ML estimates for known or invented materials (not simulated directly).

Zn₂Ga₃Al₇ (P2/m) by ML-r²SCAN => bulk modulus 77 GPa
ZnSc(PO₄)(SO₄) (I4̄m2) by ML-r²SCAN => bulk modulus 147 GPa
ZrTiIn2Ge3Te (Cmcm) by ML-r²SCAN+rVV10 => bulk modulus 74 GPa
Au₂Pd₆Al (P4₂/mnm) by ML-r²SCAN => bulk modulus 175 GPa
Ge₅TeSe₄ (C2/m) by ML-r²SCAN+rVV10 => bulk modulus 60 GPa
Ho2Cd(SO4)2(TeO3)2 (P-1) by ML-r²SCAN => bulk modulus 52 GPa
Nb2VC3 (P-6m2) by ML-r²SCAN => bulk modulus 300 GPa
Mn₂HfO₇ (Pa3̄) by ML-r²SCAN => bulk modulus 85 GPa
Ti2Zn3Ge (Fd-3m) by ML-r²SCAN+rVV10 => bulk modulus 127 GPa
ZrWC₂ (I4₁/amd) by ML-r²SCAN => bulk modulus 304 GPa
RuAl2Sn4 (I4/mmm) by ML-r²SCAN => bulk modulus 80 GPa
Ta3Nb3Sn2 (Pmm2) by ML-r²SCAN => bulk modulus 183 GPa